# Output of a DFT surrogate (not calculations)

With ML-r²SCAN, we obtain for GaRh₃Ti₃ (Cmcm) an electron-phonon resistivity at 300 K of 68 micro-ohm cm.